Approximate values: calculated results with some random noise added.

The pair binding energy (neutral defects, positive means attraction) that approximate HSE06 assigns to Hf on Ge's site next to Si on Ge's site in α-quartz GeO2 (P3121) is about -0.02 eV.
Based on approximate HSE06, the pair binding energy (neutral defects, positive means attraction) for an oxygen monovacancy neighboring gallium replacing titanium in rutile (TiO2) (remark: sensitive to the host's soft mode) is estimated at 3.45 eV.
Next is a vacancy of O next to a vacancy of O in monoclinic HfO2 (P21/c), where approximate PBE0 puts the pair binding energy (V_O^{+1} + V_O^{+2} ⇌ (V_O-V_O)^{+3}, positive means attraction) at about -0.45 eV.
When a gallium monovacancy neighboring zinc replacing gallium in wurtzite GaN (P63mc, #186) (remark: Zn_Ga–v_Ga(0) can rearrange into a lower defect; the host may rearrange around Zn_Ga–v_Ga(0); Zn_Ga–v_Ga can rearrange into a lower defect) is treated with approximate HSE06, the pair binding energy (neutral defects, positive means attraction) is 1.3 eV.
The table lists the approximate HSE06 with spin–orbit coupling valence band lineup (GaP measured from GaAs0.625P0.375) for the interface of GaP with GaAsP (P fraction 0.375), coherently strained to (110)-oriented GaP as about -0.55 eV.
Question: For a Zr3Ru electrode on HfO2 (remark: a learned potential made the glass), what is the unrelaxed interfacial separation energy per unit area in approximate r²SCAN? Answer: about 3.39 J/m^2.
Turning to fluorine in an interstitial position neighboring tellurium on a lattice site in diamond cubic Si, the approximate HSE06 pair binding energy (neutral defects, positive means attraction) amounts to about 1.88 eV.
The unrelaxed interfacial separation energy per unit area obtained with approximate r²SCAN for a CoIr electrode on SiO2 (remark: a learned potential made the glass) is about 1.0 J/m^2.
For a system consisting of Te on As's site next to a vacancy of Al in zinc-blende AlAs (F-43m), the approximate r²SCAN ε(+1/0) − E_v is -0.41 eV.
